Estimates, from a fitted model

For each compound: ML-estimated static dielectric constant; ML-estimated bulk modulus B [GPa]; ML-estimated highest zone-center phonon frequency [cm⁻¹]; ML-estimated Young's modulus [gigapascals]; ML-estimated thermal conductivity λ [W/(m K)]
La1 O6 Ru1 Ti1, 33.9, 130, 780, 141, 3.00
Na0.86Ag1.14MoO4, 8.5, 64, 860, 45.5, 1.20
LiGe₀.₉₄Si₀.₀₆BO₄, 6.2, 90, 1000, 152, 9.4
Ca2 Mg1 O7 Ti2, 73, 150, 790, 219, 2.15
Li2Fe2Se3O12, 10.3, 54, 940, 81, 3.35
Ga1 Sb7 Sn3 Zn3, 18.0, 53, 210, 65, 2.58
Mn1 O8 S2 Zn1, 7.9, 61, 1200, 84, 1.98
Be1 H1 La1 O5 Si1, 10.9, 120, 1800, 158, 3.36